{"compound": "Ga(010) on SrO-ended SrTiO3(001) (cubic perovskite structure)", "method": "ML-r²SCAN+rVV10 with HSE06 band edges", "electron barrier [eV]": 0.6}
{"compound": "CaO(110) covered by Na(110)", "method": "ML-r²SCAN+rVV10 with HSE06 band edges", "electron barrier [eV]": 1.5}
{"compound": "Mg2SiO4(100) covered by Cu(111)", "method": "ML-r²SCAN+rVV10 with HSE06 band edges", "electron barrier [eV]": 3.6}
{"compound": "YPO4(100) covered by Ag(111)", "method": "ML-r²SCAN+rVV10 with HSE06 band edges", "electron barrier [eV]": 3.6}
{"compound": "AgMg(110) on Nb2O5(100) (B-type pentoxide structure)", "method": "ML-r²SCAN+rVV10 with HSE06 band edges", "electron barrier [eV]": 0.3}
{"compound": "KCl(001) covered by Pb(111)", "method": "ML-r²SCAN+rVV10 with HSE06 band edges", "electron barrier [eV]": 2.9}
{"compound": "α-silicon nitride-structured Si3N4(10−10) covered by Cu3Au(111)", "method": "ML-r²SCAN+rVV10 with HSE06 band edges", "electron barrier [eV]": 4.2}
{"compound": "Nb(110) on MgO(001) (rock salt structure)", "method": "ML-r²SCAN+rVV10 with HSE06 band edges", "electron barrier [eV]": 2.6}
{"compound": "BaWO4(001) covered by CuAu(101)", "method": "ML-r²SCAN+rVV10 with HSE06 band edges", "electron barrier [eV]": 2.4}
{"compound": "Mg-terminated KMgF3(001) covered by Au(111)", "method": "ML-r²SCAN+rVV10 with HSE06 band edges", "electron barrier [eV]": 5.5}
{"compound": "CuAu(101) on SiO2(101) (α-cristobalite structure)", "method": "ML-r²SCAN+rVV10 with HSE06 band edges", "electron barrier [eV]": 4.1}
{"compound": "LiAlO2(100) covered by In(101)", "method": "ML-r²SCAN+rVV10 with HSE06 band edges", "electron barrier [eV]": 2.1}
{"compound": "diamond-structured C(110) covered by Ga(010)", "method": "ML-r²SCAN+rVV10 with HSE06 band edges", "electron barrier [eV]": 4.1}
{"compound": "Au(001) on TiO2-ended SrTiO3(001) (cubic perovskite structure)", "method": "ML-r²SCAN+rVV10 with HSE06 band edges", "electron barrier [eV]": 0.7}
{"compound": "Sn-terminated CaSnO3(010) covered by Pb(111)", "method": "ML-r²SCAN+rVV10 with HSE06 band edges", "electron barrier [eV]": 1.2}
{"compound": "SrHfO3(001) covered by Fe(110)", "method": "ML-r²SCAN+rVV10 with HSE06 band edges", "electron barrier [eV]": 1.6}
{"compound": "Ni(001) on MgGa2O4(001) (spinel structure)", "method": "ML-r²SCAN+rVV10 with HSE06 band edges", "electron barrier [eV]": 1.6}
{"compound": "Ca-terminated CaZrO3(010) covered by Ce(111)", "method": "ML-r²SCAN+rVV10 with HSE06 band edges", "electron barrier [eV]": 0.9}
{"compound": "baddeleyite-structured ZrO2(111) covered by Bi(0001)", "method": "ML-r²SCAN+rVV10 with HSE06 band edges", "electron barrier [eV]": 1.4}
{"compound": "W(110) on Bi2O3(−101) (bismite structure)", "method": "ML-r²SCAN+rVV10 with HSE06 band edges", "electron barrier [eV]": 1.3}
{"compound": "BaWO4(101) covered by Cd(0001)", "method": "ML-r²SCAN+rVV10 with HSE06 band edges", "electron barrier [eV]": 2.5}
{"compound": "Y2Si2O7(110) covered by Au(111)", "method": "ML-r²SCAN+rVV10 with HSE06 band edges", "electron barrier [eV]": 3.4}
{"compound": "ZnF2(110) covered by Pb(001)", "method": "ML-r²SCAN+rVV10 with HSE06 band edges", "electron barrier [eV]": 0.7}
{"compound": "KCl(110) covered by Be(0001)", "method": "ML-r²SCAN+rVV10 with HSE06 band edges", "electron barrier [eV]": 3.9}